La₂YMg₆ (No. 191) was studied in ML-DFT (r2SCAN), where its interband ε2 (1 eV) equals 39.